formula  space group  method  total magnon bandwidth W_mag [meV]
Ca2ScV2O8  P-1, no. 2  ML-r2SCAN+U  15